# Output of a DFT surrogate (not calculations)

Formula & Space group & Case & Functional & Remark & Result \\
\hline
Al(111) in contact with NiSi2(110) (fluorite type) & - & - & ML-r2SCAN+rVV10 & this method failed a lab check & work of separation 2.0 J/m² \\
monoclinic Cu2La9Te2As8S3 & Pc, monoclinic & - & ML-r2SCAN+rVV10, from the Fermi surface & - & mean plasma frequency 2.8 eV \\
a-La0.5Ti0.5O1.5P0.17 on a 4H-SiC substrate & - & - & ML-r2SCAN with hybrid band edges & a learned potential made the glass; this method failed a lab check & electron barrier 0.2 eV \\
tetragonal GaPdNb & I4mm, tetragonal & neutral niobium monovacancy, at the Nb-rich extreme & ML-DFT (r2SCAN) & - & formation energy 1.7 eV \\
monoclinic Sc3Y3Ba9O7 & Pm, monoclinic & - & ML-r2SCAN+rVV10 & - & bulk modulus 25 GPa \\
PtCoO2(01-12) (R-3m) on top of HfO2(11-1) (P21/c) & - & - & ML-r2SCAN+rVV10 with HSE06 band edges & this method failed a lab check & electron barrier 2.7 eV \\
junction between SrGe0.75Zr0.25O3 and LaSc0.75Al0.25O3, (001) orientation, at the in-plane lattice constant of SrSnO3 & - & - & an ML model of a dielectric-dependent hybrid with spin–orbit coupling & this method failed a lab check & hole barrier from the first layer into the second 0.1 eV \\
hexagonal In2Hf2C & P63/mmc, hexagonal & - & ML-DFT (r2SCAN) & - & phonon-limited resistivity at 300 K 16 μΩ cm \\